Estimates, from a fitted model

For each compound: ML-estimated linear thermal expansion coefficient [10⁻⁶/K]; ML-estimated volume per atom [Å³]; ML-estimated formation enthalpy [eV per atom]
Ba(ReO4)2: 20 16.40 -2.05
Ba6Te2N6O: 17 24.7 -1.11
BaCu3H6Cl2O6: 14 11.90 -1.31
Mg2.4Zn0.6Bi2: 18 27.6 -0.29
PdSi2: 11 15.36 -0.33